Surrogate-model predictions

Crystal & Space group & Case & Method & Result \\
\hline
cubic GaAs & - & F-on-As substitution as a nearest neighbour of Si on the Ga sublattice & ML-predicted HSE06 & binding energy of the pair in charge state +1 0.58 eV \\
wurtzite ZnO & P63mc & first-neighbour pair formed by one N atom in place of a host O atom and one Ba atom in place of a host Zn atom & ML-HSE06 & binding energy (positive if they attract) (between neutral defects) 0.15 eV \\
diamond cubic Si & Fd-3m & interstitial carbon beside substitutional phosphorus on the silicon sublattice & ML-estimated HSE06 & binding energy (positive if they attract) (between neutral defects) 0.99 eV \\
wurtzite GaN & - & 1NN complex of substitutional Re on the Ga site with the Mo-on-Ga substitution & estimated HSE06 & fixed-charge binding energy for Mo_Ga(+3) + Re_Ga(+2) → Mo_Ga–Re_Ga(+5) -2.35 eV \\
zinc-blende ZnS & - & single In atom replacing Zn paired with a single Lu atom replacing Zn at nearest-neighbour distance & ML-estimated HSE06 & binding energy (positive if they attract) (In_Zn(0) + Lu_Zn(0) → In_Zn–Lu_Zn(0)) 0.55 eV \\
θ-Al2O3 & - & interstitial N next to interstitial Na & ML-HSE06 & charge-neutral pair binding energy 4.49 eV \\
ferroelectric orthorhombic HfO2 & - & Ca on Hf's site next to F on O's site & ML-predicted HSE06 & reaction energy gain for Ca_Hf(-2) + F_O(+1) → Ca_Hf–F_O(-1) 0.85 eV \\
Cu2O & Pn-3m & Cl on O's site next to Ta on Cu's site & surrogate HSE06 & fixed-charge binding energy (q = +1) 1.36 eV \\
3C-SiC & - & complex of a Si vacancy and a Ni interstitial & estimated HSE06 & binding energy (Fermi level at mid-gap) 2.7 eV \\
bixbyite Sc2O3 & - & N-on-O substitution and I substituting for O side by side & estimated HSE06 & pair binding energy at total charge +1 0.5 eV \\
β-Ga2O3 & - & first-neighbour pair formed by Zr occupying one Ga site and a single Li interstitial & ML-estimated HSE06 & binding energy with pair and constituents neutral -0.39 eV \\
cubic Y2O3 & Ia-3 & nearest-neighbour pair of an empty Y lattice site and one Sc atom in place of a host Y atom & ML-estimated HSE06 & complex binding energy, Sc_Y(0) + v_Y(0) → Sc_Y–v_Y(0) 0.36 eV \\
crystalline InGaZnO4, with Ga and Zn ordered in rows & - & nearest-neighbour configuration of Ti on the Zn sublattice and substitutional Re on the In site & ML-estimated HSE06 & binding energy (positive if they attract) (Fermi level at the conduction band's bottom) 0.15 eV \\
orthorhombic Si2N2O & - & nearest-neighbour pair of F at a site normally held by N and Ta on the Si sublattice & estimated HSE06 & stabilization energy of the pair in F_N(+2) + Ta_Si(+1) → F_N–Ta_Si(+3) -0.94 eV \\
wurtzite AlN & - & Li in place of one Al atom next to Se in place of one N atom & ML-predicted HSE06 & equilibrium binding energy at the valence band's top 4.14 eV \\
bulk 2H-MoS2 & - & first-neighbour pair formed by a single N atom replacing S and Ga occupying one S site & ML-predicted HSE06 & binding energy associated with Ga_S(0) + N_S(-1) → Ga_S–N_S(-1) 0.5 eV \\
rutile SnO2 & - & C on O's site next to Li on Sn's site & ML-predicted HSE06 & binding energy, neutral complex from neutral partners 7.66 eV \\
zinc-blende SiGe & F-43m & Be_Si-N_i pair, an ordered alloy & ML-HSE06 & complex binding energy with E_F at the valence band's top 1.24 eV \\
HfZrO4 & Pc & Zr on O's site next to a vacancy of Hf, an ordered alloy & estimated HSE06 & binding energy (positive if they attract) (Zr_O(+6) + v_Hf(-4) → Zr_O–v_Hf(+2)) 6.32 eV \\
anatase TiO2 & I41/amd & complex of Ca replacing a Ti atom and a Cl_i interstitial & ML-estimated HSE06 & binding energy associated with Ca_Ti(-2) + Cl_i(-1) → Ca_Ti–Cl_i(-3) 0.37 eV \\
litharge-type SnO & - & Si_O-V_Sn pair & surrogate HSE06 & equilibrium binding energy at the valence band's top 4.57 eV \\
CuAu-I ordered InGaAs2 & P-4m2 & first-neighbour pair formed by Sn substituting for Ga and the N_i defect, an ordered alloy & estimated HSE06 & energy released by the reaction Sn_Ga(+1) + N_i(-1) → Sn_Ga–N_i(0) 0.51 eV \\
germanium & - & C_Ge-Cl_i pair & ML-predicted HSE06 & binding energy (positive if they attract) (Fermi level at the conduction band's bottom) 0.55 eV \\
diamond & - & P-on-C substitution with substitutional Fe on the C site as its nearest neighbour & ML-predicted HSE06 & binding energy (positive if they attract) (Fe_C(0) + P_C(+1) → Fe_C–P_C(+1)) -0.62 eV \\